These calculated values have been blurred a little, so none is exact.

According to approximate r²SCAN+rVV10 with HSE06 band edges, the band offset CBM(top layer) − CBM(bottom layer) for the 2D heterostructure WTe₂/WSeTe equals about -0.80 eV.
Within the approximate r²SCAN+rVV10 with HSE06 band edges approximation, the band offset VBM(film) − VBM(substrate) for monoclinic MgMoO₄(010) on monoclinic HgCdO₂(111̄) takes the value about -1.44 eV.
If you need the metastable (-2/-3) defect level above the top of the valence band for C on O's site next to Mg on Zr's site in monoclinic ZrO2 (P21/c), approximate HSE06 gives 3.87 eV.
The entry for N_O–V_Mg in MgO (magnesium oxide) (remark: N_O–v_Mg(+3) can rearrange into a lower defect; N_O–v_Mg can rearrange into a lower defect) records the approximate HSE06 metastable (+3/+2) defect level below the bottom of the conduction band as about 5.41 eV.
Result for Mg_Al–S_N in AlN (aluminum nitride), approximate HSE06 level, binding energy of the complex (neutral pair from neutral constituents, energy released on pairing): 5.9 eV.
The approximate r²SCAN data give the (-2/-3) defect level above the top of the valence band for C_O–Ga_Si in α-quartz silica (remark: C_O–Ga_Si(-3) may not be converged; C_O–Ga_Si can rearrange into a lower defect) as 6.2 eV.
